Values estimated by a neural network for possibly hypothetical materials (not calculations).

ML-DFT-r2SCAN gives the monoclinic BaRh2Se4O12 (0 1 0) surface [P2/c] a specific surface energy of 0.71 J/m2. ML-DFT-r2SCAN predicts that orthorhombic SnCuZr [Pnma] has a shear modulus μ of 57 GPa. ML-DFT-r2SCAN predicts that hexagonal Pb3La5I [P63/mcm] has a Drude plasma energy ħΩ_p of 1.24 eV. ML-DFT-PBEsol predicts that the (30-31) surface of BaAgAu [P-6m2] has a vacuum work function of 2.86 eV. ML-r²SCAN+rVV10 gives the tetragonal AgLaTe2 (2 0 1) surface [P-421m] (from the bulk band edges) a VBM depth below vacuum of 4.98 eV. ML-DFT-r2SCAN gives MnPt4 [R-3m] a formation enthalpy of -0.29 eV atom⁻¹. ML-DFT-r2SCAN gives Sn3Al/a-SiO2 (remark: a learned potential made the glass; this method failed a lab check) an effective workfunction Φ_eff of 4.12 eV. ML-DFT-r2SCAN predicts that InGaAs2(001) contacted by NiBi2 has an interfacial energy of 0.49 J/m2. ML-r²SCAN+rVV10 predicts that NbN(100)/MoS2 monolayer has a work of separation without relaxation of 1.23 J/m2. ML-r²SCAN+U predicts that Co(VO)2(SbO4)2 [P21/c] has a formation enthalpy of -1.91 eV atom⁻¹. ML-r²SCAN+rVV10 predicts that orthorhombic BaSn3TeMoO8 [Pnma] has a predicted band gap of 1.16 eV. ML-DFT-r2SCAN predicts that the cubic Pd13Mg (1 0 0) surface [Fm-3c] has a vacuum work function of 4.85 eV. ML-DFT-r2SCAN gives Ru3Ta on amorphous Al2O3 with 4.5 O/nm² between them (remark: a learned potential made the glass) an ideal work of separation with unrelaxed surfaces of 2.17 J/m2. ML-DFT-r2SCAN predicts that Ta–Ga–O glass (16.7 at.% Ta, 16.7 at.% Ga and 66.7 at.% O) (remark: a learned potential made the glass) has a static dielectric constant of 13.4. ML-r²SCAN+rVV10 predicts that Ga2Se3(010) [Cc] on As2S3(100) [C2/m] (remark: this method failed a lab check) has a work per unit area to separate the interface into two free surfaces of 0.28 J/m2. ML-r²SCAN+rVV10 predicts that amorphous Si48Mn27Sr25 oxide (remark: a learned potential made the glass) has a formation energy of -2.79 eV atom⁻¹. ML-r²SCAN+rVV10 gives amorphous C70Sc30 oxide (remark: a learned potential made the glass) a Young's modulus of 57 GPa. ML-r²SCAN+rVV10 gives Cr(110) [Im-3m] on Cr(100) [Im-3m] (remark: this method failed a lab check) a work per unit area to separate the interface into two free surfaces of 4.12 J/m2. ML-r²SCAN+U gives the tetragonal V3ErRaBaO11 (0 0 1) surface [I-42m] a specific surface energy of 0.69 J/m2. ML-r²SCAN+rVV10 gives Rb2Mo6Se3S3 [P31m] a formation enthalpy of -0.84 eV atom⁻¹. ML-HSE06+SOC gives the interface of In0.375Ga0.625As0.875Sb0.125 with InAs on InP(110) (remark: this method failed a lab check) a valence band offset ΔE_v (positive if lower in the second layer) of -0.03 eV. ML-DFT-HSE06 gives the triclinic mercury(II) molybdate (0 1 0) surface [P-1] (from the bulk band edges) a VBM depth below vacuum of 8.13 eV. ML-DFT-r2SCAN gives tetragonal PbBa3Cl4F4 [P4mm] an effective hole mass of 3.7 mₑ. ML-DFT-r2SCAN gives the monoclinic MoSb2 (1 0 0) surface [C2/m] a specific surface energy of 0.63 J/m2.